Predictions of a model fitted to DFT for known or invented materials (not simulated directly):

According to ML-r²SCAN, the (011) surface of Ti5Nb5Fe2Sn6 (Pbcm) has a surface energy of 1.7 J/m2.
According to ML-r²SCAN and r²SCAN+rVV10, GeTe (Cm) has a static dielectric constant ε0 of 47.
At the ML-r²SCAN+rVV10 level, TbRh3As2 (Pccm) shows a ΔHf of -0.9 eV atom⁻¹.
According to ML-r²SCAN, a neutral missing Y atom (v_Y) in Y₆Cu₆Ag₂Bi (P3̄1m) (Y-rich) has a formation energy of 2.0 eV.
At the ML-r²SCAN level, SiO₂/HfO₂ (amorphous, oxide dipole layer with Al/Li = 50/50) (remark: a learned potential made the glass; this method failed a lab check; the HfO2 is largely crystalline) shows a Vth change of -0.51 V.
According to ML-r²SCAN, the (112̄0) face of TeSi₁₂N₁₂ (P3m1) has an E_vac − E_VBM of 5.2 eV.
According to ML-HSE06+SOC, the In₀.₂₅Ga₀.₇₅As/Al₀.₈₇₅Ga₀.₁₂₅As heterojunction grown on Al₀.₇₅Ga₀.₂₅As(001) (remark: this method failed a lab check) has a VBM of the first layer relative to the second layer of 0.6 eV.
According to ML-HSE, Ru on Ca's site in BaCa3(O2)4 (P2/c) (remark: further charges may be stable) has a (+/0) thermodynamic transition level above the valence band edge of 2.0 eV.